Predictions of a model fitted to DFT for known or invented materials:

junction between β-Al1.5In0.25Ga0.25O3 and β-(AlxGa1−x)2O3 (x = 0.625) grown on β-Ga2O3(−201); an ML model of a dielectric-dependent hybrid with spin–orbit coupling (remark: this method failed a lab check); valence band step from β-Al1.25Ga0.75O3 to β-Al1.5In0.25Ga0.25O3: 0.1 eV
LaAlO3(11−20)/Ca(111) interface; ML-r2SCAN+rVV10 (remark: this method failed a lab check); work of separation: 1.3 J/m^2
SrGeB2Se6 (P1); ML-r2SCAN; ε_inf: 6.9
a-SiO2 covered by Ga3Cu; ML-r2SCAN (remark: a learned potential made the glass; this method failed a lab check); EWF: 4.2 eV
AuBr3 (C2/m, monoclinic); ML-HSE06; ε_inf: 5.9
TiN(110)/CoAl(110) interface; ML-r2SCAN+rVV10 (remark: this method failed a lab check); work of separation: 3.1 J/m^2
As23H16S (P-1, triclinic); ML-HSE06; estimated bandgap energy: 1.9 eV
SmTl3 (Pm-3m, cubic), migration of the thallium vacancy, path: the easiest; ML-r2SCAN on a learned potential's paths; migration barrier: 0.4 eV
amorphous SiO2/HfO2 gate stack with 3.6×10¹⁴ cations/cm² in its 50% P–50% Tl oxide dipole layer; ML-r2SCAN (remark: a learned potential made the glass; this method failed a lab check; the HfO2 is largely crystalline); ΔVt: -0.95 V
TiN(001)/Co(0001) interface; ML-r2SCAN+rVV10 (remark: this method failed a lab check); work of separation: 2.5 J/m^2
Li2ZrN2 (P-3m1, trigonal); ML-r2SCAN; hole eff. mass: 0.6 m₀
LaReSi3 (I4mm, tetragonal); ML-r2SCAN; shear modulus μ: 61 GPa
Hf5Sn3 on O-terminated diamond(001); ML-r2SCAN; interface energy per unit area: -4.8 J/m^2
LuTi3 (Pm-3m); ML-r2SCAN; estimated bandgap energy: 0.0 eV
Ti2W2AuC3 (R-3m, rhombohedral); ML-r2SCAN; K_0: 259 GPa
CuPtTe4 (P2/m, monoclinic), (100) surface; ML-r2SCAN+rVV10; surface formation energy: 0.4 J/m^2
La2AuZn (Fm-3m, cubic); ML-r2SCAN; plasma energy: 4.5 eV
a-Al2O3 covered by RuSn; ML-r2SCAN (remark: a learned potential made the glass); rigid work of separation: 0.3 J/m^2
TmZnFeCoAu12 (I4_1md, tetragonal), (116) surface; ML-r2SCAN; surface formation energy: 1.0 J/m^2
non-crystalline Ge0.08As0.53Te0.08Se0.31; an ML model of a learned potential; mass per unit volume: 4.5 g/cm³
Zn0.5Cd0.5S0.375Se0.625/In0.625Al0.375As0.375Sb0.625 on GaAs0.375Sb0.625(001); ML-HSE06 with spin–orbit coupling (remark: this method failed a lab check); conduction band step from Zn0.5Cd0.5S0.375Se0.625 to In0.625Al0.375As0.375Sb0.625: 0.4 eV
NaLi17O9 (Imm2, orthorhombic), (001) surface; ML-r2SCAN; ionisation energy: 3.4 eV
Cr(110)/1L MoSi2N4 junction; ML-r2SCAN+rVV10 with HSE06 band edges (remark: this method failed a lab check); n-type Schottky barrier: 0.0 eV
Hf(0001)/1L PtS2 junction; ML-r2SCAN+rVV10 with HSE06 band edges (remark: this method failed a lab check); n-type Schottky barrier: 1.8 eV